{"formula": "melt-quenched amorphous Si–P–Te–Se (27 at.% Si, 14 at.% P, 43 at.% Te and 16 at.% Se)", "xc": "ML-r2SCAN+rVV10", "remark": "a learned potential made the glass", "density [g/cc]": 4.09}